Surrogate-model predictions

Formula & Space group & Case & Functional & Remark & Result \\
\hline
corundum (Al2O3) & - & Li-on-Al substitution and Nb substituting for Al on neighbouring sites & ML-estimated HSE06 & shallow levels aren't counted & 0/-1 level relative to the VBM 4.72 eV \\
monoclinic HfO2 & P21/c & complex of P on the O site and substitutional Si on the Hf sublattice & ML-estimated HSE06 & shallow levels aren't counted & +3/-1 charge-state transition energy above the VBM 2.75 eV \\
hexagonal GaN & - & As_N substitution paired with an extra, interstitial chlorine atom & ML-predicted HSE06 & shallow levels aren't counted & +1/0 level, VBM-referenced 2.44 eV \\